# Properties predicted by machine learning for real and hypothetical materials (not first-principles results)

Within ML-r²SCAN+rVV10, Pmn21 Cu2ZnSiS4(110) on Fm-3m TiN(100) (remark: this method failed a lab check) is found to have a W_sep of 0.74 J m-2.
LaMg2Sn [No. 123] was studied in ML-r2SCAN meta-GGA, where its ω_p equals 4.53 eV.